Rough figures, taken from calculations and perturbed at random

{"formula": "wurtzite GaN", "sg": "P63mc", "case": "nearest-neighbor pair of Li on the Ga site and Be on the Ga site", "xc": "approximate HSE06", "remark": "the host may rearrange around Be_Ga–Li_Ga(0)", "binding energy (positive if they attract) (between neutral defects) [eV]": 1.07}
{"formula": "diamond-cubic Ge", "case": "gallium atom occupying a germanium site next to an indium atom occupying a germanium site", "xc": "approximate HSE06", "binding energy with pair and constituents neutral [eV]": -0.31}
{"formula": "α-Al2O3", "case": "C_Al-Y_Al pair", "xc": "approximate HSE06", "remark": "C_Al–Y_Al(-5) can rearrange into a lower defect; C_Al–Y_Al(-5) has rearranged away from the named sites; the host may rearrange around C_Al–Y_Al(-5); C_Al–Y_Al(-5) may not be converged; the host may rearrange around C_Al(-3)", "complex binding energy, C_Al(-3) + Y_Al(0) + 2 e⁻ → C_Al–Y_Al(-5) [eV]": 4.1}
{"formula": "silicon", "case": "carbon on the silicon site paired with a Li_i interstitial", "xc": "approximate HSE06", "binding energy evaluated at the valence band's top [eV]": -0.26}
{"formula": "polar orthorhombic HfO2", "sg": "Pca21", "case": "single N atom replacing O paired with one C atom in place of a host O atom at nearest-neighbour distance", "xc": "approximate HSE06", "binding energy (positive if they attract) (between neutral defects) [eV]": 3.61}